Estimates for ideal, clean interfaces

When Ca(111) on Ti2N(101) (anti-rutile structure) is calculated with ML-r²SCAN+rVV10 (remark: this method has passed no lab check, and failed one on pairs that react), the work of separation is 1.76 J/m². When orthorhombic Ba2ZnBi2 (011) on a rhombohedral RbSmS2 (0001) substrate is calculated with ML-r²SCAN+rVV10, the work of separation is 0.31 J/m². We ran ML-r²SCAN+rVV10 on tetragonal TiSb2 (112) on a β′-NbRu (110) substrate and found that its work of separation is 3.03 J/m². When Pb (111)/Ti-ended PbTiO3 (100) is calculated with ML-r²SCAN+rVV10 (remark: this method failed a lab check: a work of adhesion's change between two substrates), the work of separation is 0.5 J/m². We ran ML-r²SCAN+rVV10 on hexagonal TiB2 (10-11) on a hexagonal NbB2 (10-11) substrate and found that its work of separation is 5.67 J/m². We ran ML-r²SCAN+rVV10 on rhombohedral Ni3Se2 (10-11) on a cubic LuPd (100) substrate and found that its work of separation is 2.88 J/m². When P21/m Bi2In4S9(100) on Fm-3m MnS(100) is calculated with ML-r²SCAN+rVV10, the work of separation is 0.44 J/m². When Fm-3m Al(111) on R-3m BaTiF6(11-20) is calculated with ML-r²SCAN+rVV10 (remark: this method failed a lab check: work of separation), the work of separation is 0.43 J/m². When β-NaN3 (11-20) on a tetragonal NiSi3P4 (100) substrate is calculated with ML-r²SCAN+rVV10, the work of separation is 0.2 J/m². When Fd-3m LaNi2(100) on Fd-3m TiW(100) [bcc (100)] is calculated with ML-r²SCAN+rVV10, the work of separation is 3.58 J/m². When λ-LaBO3 (101) on a chalcopyrite CuBS2 (101) substrate is calculated with ML-r²SCAN+rVV10, the work of separation is 0.95 J/m². We ran ML-r²SCAN+rVV10 on P63/mmc Sm(0001) on Pm-3m TbHg(110) and found that its work of separation is 2.15 J/m².